Estimated by a model fitted to DFT

| Crystal | Space group | Case | Functional | Result |
|---|---|---|---|---|
| indium gallium zinc oxide (InGaZnO₄) | P2/m, #10 | silicon–antimony defect pair (SiGa–SbGa), ordered alloy | estimated HSE06 hybrid DFT | binding energy of the complex (Fermi energy at mid-gap, positive means attraction) -0.57 eV |
| theta-aluminum(III) oxide | - | chlorine–gallium defect pair (Clᵢ–Ga(Al)) | ML-predicted HSE06 hybrid DFT | binding energy of the complex (Ga(Al)[0] + Clᵢ[2+] → (Ga(Al)-Clᵢ)[2+], positive means attraction) 0.1 eV |
| β-trisilicon tetranitride | P6₃/m, #176 | tin–magnesium defect pair (SnSi–MgSi) | surrogate HSE06 hybrid DFT | binding energy of the complex (Mg(Si)[0] + Sn(Si)[0] → (Mg(Si)-Sn(Si))[0], positive means attraction) 0.33 eV |
| zinc-blende GaAs | F-43m | P on Ga's site next to interstitial vanadium (V, which isn't a vacancy) | surrogate HSE06 hybrid DFT | binding energy of the complex (neutral pair from neutral constituents, positive means attraction) 0.98 eV |
| diamond-cubic germanium | - | zinc–tin defect pair (ZnGe–SnGe) | estimated HSE06 hybrid DFT | binding energy of the complex (neutral pair from neutral constituents, positive means attraction) 0.1 eV |
| zircon-type hafnium(IV) silicate | - | yttrium–carbon defect pair (YHf–CSi) | ML-predicted HSE06 hybrid DFT | binding energy of the complex (neutral pair from neutral constituents, positive means attraction) 1.4 eV |
| 3C-gallium monophosphide | - | manganese–selenium defect pair (Mnᵢ–Se(P)) | ML-predicted HSE06 hybrid DFT | binding energy of the complex (Se(P)[+] + Mnᵢ[+] → (Se(P)-Mnᵢ)[2+], positive means attraction) -0.34 eV |
| cuprite (red copper oxide) | - | hydrogen–strontium defect pair (Hᵢ–Sr(Cu)) | surrogate HSE06 hybrid DFT | binding energy of the complex (Sr(Cu)[+] + Hᵢ[+] → (Sr(Cu)-Hᵢ)[2+], positive means attraction) -0.05 eV |
| B4 zinc monoxide | - | fluorine–magnesium defect pair (Fᵢ–Mg(Zn)) | estimated HSE06 hybrid DFT | binding energy of the complex (Fermi energy at the valence band edge, positive means attraction) 0.23 eV |
| cubic Sc2O3 | Ia-3 | Al on Sc's site next to Cl on O's site | ML-predicted HSE06 hybrid DFT | binding energy of the complex (neutral pair from neutral constituents, positive means attraction) 1.05 eV |
| monoclinic zirconium(IV) oxide | P2₁/c, #14 | nitrogen–titanium defect pair (Nᵢ–Ti(Zr)) | surrogate HSE06 hybrid DFT | binding energy of the complex (neutral pair from neutral constituents, positive means attraction) 0.35 eV |
| cubic boron monoarsenide | - | tin–nitrogen defect pair (SnB–NAs) | surrogate HSE06 hybrid DFT | binding energy of the complex (N(As)[-] + Sn(B)[+] → (N(As)-Sn(B))[0], positive means attraction) 1.5 eV |
| α-gallium mononitride | - | nitrogen–potassium defect pair (Nᵢ–Kᵢ) | ML-estimated HSE06 hybrid DFT | binding energy of the complex (Kᵢ[+] + Nᵢ[0] → (Kᵢ-Nᵢ)[+], positive means attraction) 0.45 eV |
| alpha-quartz silicon(IV) oxide | - | carbon–boron defect pair (Cᵢ–B(Si)) | ML-estimated HSE06 hybrid DFT | binding energy of the complex (B(Si)[-] + Cᵢ[2-] → (B(Si)-Cᵢ)[3-], positive means attraction) -0.95 eV |
| rhombohedral perovskite lanthanum aluminium oxide | - | tin–silicon defect pair (SnLa–SiO) | ML-estimated HSE06 hybrid DFT | binding energy of the complex (Si(O)[0] + Sn(La)[+] → (Si(O)-Sn(La))[+], positive means attraction) 1.56 eV |
| c-boron nitride | - | carbon–germanium defect pair (Cᵢ–Ge(B)) | ML-predicted HSE06 hybrid DFT | binding energy of the complex (Ge(B)[+] + Cᵢ[2+] → (Ge(B)-Cᵢ)[3+], positive means attraction) -1.4 eV |
| bixbyite In2O3 | Ia-3 | As on In's site next to a vacancy of O | ML-HSE06 hybrid DFT | binding energy of the complex (As(In)[0] + V(O)[+] + e⁻ → (As(In)-V(O))[0], positive means attraction) 1.09 eV |
| CuAu-I ordered InGaAs2 | P-4m2 | vacancy of In next to interstitial Cu, an ordered alloy | ML-HSE06 hybrid DFT | binding energy of the complex (Fermi energy at the conduction band edge, positive means attraction) 1.3 eV |
| zinc-blende SZn | - | K at the Zn position next to Ni in an interstitial position | ML-HSE06 hybrid DFT | binding energy of the complex (neutral pair from neutral constituents, positive means attraction) 2.21 eV |
| diamond cubic elemental silicon | - | palladium–carbon defect pair (PdSi–CSi) | surrogate HSE06 hybrid DFT | binding energy of the complex (Fermi energy at the conduction band edge, positive means attraction) 0.52 eV |
| periclase (magnesium monoxide) | - | gallium–beryllium defect pair (GaO–BeMg) | ML-estimated HSE06 hybrid DFT | binding energy of the complex (Fermi energy at the conduction band edge, positive means attraction) 1.35 eV |
| zinc-blende indium monophosphide | F-43m, #216 | carbon–selenium defect pair (Cᵢ–Se(P)) | surrogate HSE06 hybrid DFT | binding energy of the complex (Se(P)[+] + Cᵢ[0] → (Se(P)-Cᵢ)[+], positive means attraction) 0.2 eV |
| tungstenite (tungsten(IV) sulfide) | P6₃/mmc, #194 | potassium–hafnium defect pair (KW–HfW) | ML-predicted HSE06 hybrid DFT | binding energy of the complex (neutral pair from neutral constituents, positive means attraction) 1.32 eV |
| ordered Hf₀.₅Zr₀.₅O₂ | Pc, #7 | scandium–indium defect pair (ScHf–InZr), ordered alloy | ML-estimated HSE06 hybrid DFT | binding energy of the complex (In(Zr)[0] + Sc(Hf)[+] → (In(Zr)-Sc(Hf))[+], positive means attraction) 0.8 eV |